Learned estimates of DFT results for possibly hypothetical materials:

Calculations on Hf on O's site in Ga2Si2O7 (C2/c) with ML-r2SCAN with HSE06 band edges (remark: further charges may be stable) yield a (0/−) level relative to the valence band maximum of 4.84 eV.
Calculations on the a-Y0.9Zr0.1O1.55–GaN interface with ML-r2SCAN with hybrid band edges (remark: a learned potential made the glass; this method failed a lab check) yield a conduction band lineup (insulator measured from the semiconductor) of 1.41 eV.
With ML-r2SCAN+D3, we obtain for amorphous Ga23Sb15Te62 (remark: a learned potential made the glass) a formation energy per atom of -0.16 eV/atom.
Calculations on Sr_Al in AlV3O9 (C2/c, no. 15) with ML-DD-RSH-CAM (remark: further charges may be stable) yield a (0/−) level relative to the valence band maximum of 2.27 eV.
With ML-r²SCAN, we obtain for the crystalline Ti3MoC4–a-HfO2 interface (remark: a learned potential made the glass; this method failed a lab check) an effective work function of 4.34 eV.
With ML-r²SCAN, we obtain for the SrZnTe2Se2(10-14) surface (R3, no. 146) a surface energy per unit area of 0.24 J m-2.
Calculations on Li_i diffusion in LiMnInF6 (P321, no. 150) (ion charge: 1, path: the easiest) with ML-r2SCAN+U on a learned potential's paths yield a migration energy of 0.40 eV.
With ML-r2SCAN and HSE06, we obtain for Sr6AmO8 (Fm-3m, no. 225) an optical dielectric constant of 3.31.
Calculations on Ti2Si (Pnma, no. 62) with ML-PBEsol yield a bulk modulus B of 143 GPa.
Calculations on a-Ge21Se21Y58 with ML-r2SCAN+rVV10 (remark: a learned potential made the glass) yield a density ρ of 5.08 g/cm3.
With ML-r2SCAN+rVV10, we obtain for a-Ge54S34Se12 (remark: a learned potential made the glass) a density ρ of 4.08 g/cm3.
Calculations on Ti2AlN on InGaP2(110) with ML-r²SCAN yield an interfacial energy σ of -0.57 J m-2.
With ML-r2SCAN with HSE06 band edges, we obtain for Sc3In in contact with AlN(0001) (remark: this method failed a lab check) an n-type SBH of 2.78 eV.
With ML-r2SCAN+U, we obtain for V3SiO6 (I41/amd) a predicted E_gap of 0.55 eV.
With ML-r2SCAN and r2SCAN+rVV10, we obtain for Tl2NbBr4Cl2 (C2/m, no. 12) a static dielectric constant ε_0 of 14.1.
With ML-HSE06 + spin-orbit coupling, we obtain for the ZnS0.5625Te0.4375–ZnS0.5Te0.5 heterointerface, (001) orientation, at the in-plane lattice constant of GaAs (remark: this method failed a lab check) a conduction band lineup (second layer measured from the first layer) of 0.05 eV.
Calculations on C_N in BeSiN2 (beryllium silicon nitride) (Pna21, no. 33) with ML-r2SCAN with HSE06 band edges (remark: further charges may be stable) yield a (+/0) level relative to the valence band maximum of 0.69 eV.
With ML-HSE06, we obtain for Y on Sr's site in SrSnO3 (Pnma) (remark: further charges may be stable) a (+/0) level relative to the valence band maximum of 3.57 eV.
With ML-r2SCAN+rVV10, we obtain for the (010) surface of Y2Cu2Ag (Cmmm) a surface energy per unit area of 1.31 J m-2.
Calculations on bilayer In2Se5 (group 15) with ML-r2SCAN+rVV10 (remark: this method failed a lab check) yield a separation work of 0.317 J m-2.
With ML-HSE06 + spin-orbit coupling, we obtain for the In0.5Ga0.5As0.875Sb0.125–In0.1875Al0.0625Ga0.75Sb heterointerface, (001) orientation, at the in-plane lattice constant of InP (remark: this method failed a lab check) a valence band lineup (first layer measured from the second layer) of -0.72 eV.
With ML-r2SCAN+rVV10, we obtain for a two-layer Au2As4S3Cl2 slab (remark: this method failed a lab check) a separation work of 0.314 J m-2.
Calculations on Be_Te in BaTe2O6 (Cmcm, no. 63) with an ML model of the study of a defect (r2SCAN, against HSE06's band edges) (remark: further charges may be stable) yield a defect formation energy (DFE) with E_F at the center of the band gap, under defect-favoring growth conditions of 2.81 eV.
Calculations on the ScNb2O6(11-21) surface (P321, no. 150) with ML-r²SCAN yield a surface energy per unit area of 1.09 J m-2.